# Values estimated by a neural network for possibly hypothetical materials (not simulated directly)

Formula	Symmetry	Functional	Result
AgCuPdF$_{6}$	P$\bar{3}$1c	ML-r2SCAN+U	maximum phonon gap width Δω$_{max}$ 30 cm-1
LaCu$_{2}$Ni	Cmcm	ML-DFT-r2SCAN	lowest free-carrier plasma energy 2.77 eV
Y2CrTi3	P63/mmc	ML-DFT-r2SCAN	ρλ 26.7 ×10⁻¹⁶ Ω m²
C8H10Cu2F4N4O2	P21/c	ML-r2SCAN+rVV10	transverse speed of sound 2.11 km s⁻¹
SrCoAs$_{2}$O$_{7}$	P$\bar{1}$	ML-r2SCAN+U	hydrostatic pressure coefficient of the energy gap 10 meV/GPa
Rh$_{6}$NiGa	Pmmn	ML-DFT-r2SCAN	R(633 nm) 75.4 %
Ca$_{3}$Ge$_{2}$C$_{4}$	P2$_{1}$/c	ML-r2SCAN+SOC	spin-splitting coefficient α$_{CB}$ 0.0000 eV Å
RhPSe4	P-1	ML-r2SCAN+rVV10	volume 24.3 Å^3/atom
Hf$_{12}$Cr$_{2}$Co$_{4}$AgTe$_{12}$	Cmm2	ML-DFT-r2SCAN	luminous transmittance T$_{lum}$ for a 10 nm thin film 33.1 %
ScIr$_{4}$Mg$_{6}$	Cmcm	ML-DFT-r2SCAN	Poisson's ratio (μ) 0.321
Co$_{2}$PtAl$_{4}$	R$\bar{3}$m	ML-DFT-r2SCAN	D(E$_{F}$) 0.411 per eV per atom
YZn$_{2}$Si$_{2}$Ru	Pmma	ML-DFT-r2SCAN	ρ$_{0λ}$ along the best axis 16.4 ×10⁻¹⁶ Ω m²
BaCoCrO$_{6}$	P312	ML-r2SCAN+U	hole effective mass in the ab plane 2.80 m₀
K6CuF12	R-3	ML-DFT-r2SCAN	magnetic moment 0.062 μB per atom
Cs$_{5}$Li$_{3}$Br$_{8}$	Fd$\bar{3}$m	ML-r2SCAN+rVV10 shifted to the HSE06 gap	589 nm refractive index 1.69
C14H24F4Zr4Ti	P-1	ML-r2SCAN+rVV10 shifted to the HSE06 gap	α$_{direct}$ at λ = 589 nm 0.0 per μm